ML estimates for possibly hypothetical materials.

| compound | symmetry | case | method | remark | donor ionization energy (+1/0) [eV] |
|---|---|---|---|---|---|
| Ba2InSbO6 | Fm-3m | La on Ba's site | ML-HSE06 | further charges may be stable | 0.00 |
| orthorhombic Ag2GeS3 | Cmc21, orthorhombic | As dopant on a Ge site | ML-r2SCAN with HSE06 band edges | further charges may be stable | 0.94 |